compound; symmetry; functional; mean interband ε2 from 800 to 2500 nm
CuAu14Al; I4mm; ML-r2SCAN meta-GGA; 31.0
Au3AlSn2; Pm; ML-r2SCAN meta-GGA; 55.6
Ba2RhN; P4/mmm; ML-r2SCAN+rVV10; 10.7
Ni2SnZn3; P4/mmm; ML-r2SCAN meta-GGA; 38.9